Estimated by a model fitted to DFT

When cubic C(111) covered by MoSi<sub>2</sub>(110) is calculated with surrogate r2SCAN+rVV10 (remark: this method failed a lab check: work of separation), the W<sub>sep</sub> is 5.59 J/m2.
We ran surrogate r2SCAN+rVV10 on ZrIr<sub>3</sub>(100) covered by Mg(0001) and found that its W<sub>sep</sub> is 4.09 J/m2.